Machine-learning estimates, not calculations

At the surrogate HSE06 level, the 1NN complex of Sc at a site normally held by Si with the O_C substitutional defect in 4H-SiC (remark: shallow levels aren't counted) shows a (+1/0) level measured from the valence band maximum of 2.52 eV.
According to ML-estimated HSE06, Zn hopping via vacancies in ZrO2 (P21/c) (monoclinic, on Zr's site, paired with a vacancy of Zr, charge -4) has a migration barrier of 2.52 eV.
At the ML-predicted HSE06 level, Sr at an Al site paired with an extra, interstitial H atom in wurtzite AlN (remark: shallow levels aren't counted) shows a +1/0 level, VBM-referenced of 0.64 eV.
At the ML-HSE06 level, a Sn_Hf substitution beside La at a Hf site in ferroelectric orthorhombic HfO2 (remark: shallow levels aren't counted) shows a ε(+1/0) referenced to the valence band edge of 0.61 eV.